Within ML-r²SCAN, tetragonal SnInCu2La (P4/nmm) is found to have an ε2 at 633 nm of 15.1. Within ML-r²SCAN, orthorhombic CuAu3Ga2Ca5 (Amm2) is found to have an ε2 at 633 nm of 11.4. SrAuPt2Sb2 (P-3m1) was studied in ML-r²SCAN, where its ε2 at 633 nm equals 13.6. trigonal Pt16CuGa7Nb7Be (P-3m1) was studied in ML-r²SCAN, where its ε2 at 633 nm equals 23.8. monoclinic Ni8B3PPd4 (C2/m) was studied in ML-r²SCAN, where its ε2 at 633 nm equals 18.0. monoclinic Ni8SiS2 (C2/m) was studied in ML-r²SCAN, where its ε2 at 633 nm equals 20.3. Within ML-r²SCAN, trigonal Sr2Ti3AlNi3Ge4Ru3 (P-3m1) is found to have an ε2 at 633 nm of 19.9. Within ML-r²SCAN, MgPtPd4Zn2 (R-3m) is found to have an ε2 at 633 nm of 18.3. Within ML-r²SCAN, AgAlSn2 (P4/mmm) is found to have an ε2 at 633 nm of 27.1. Within ML-r²SCAN, TaGaNi7Ir (C2/m) is found to have an ε2 at 633 nm of 28.9. Within ML-r²SCAN, tetragonal FeWTi2 (P4/mmm) is found to have an ε2 at 633 nm of 21.5. Within ML-r²SCAN, Mg8AgZn2 (Immm) is found to have an ε2 at 633 nm of 29.5.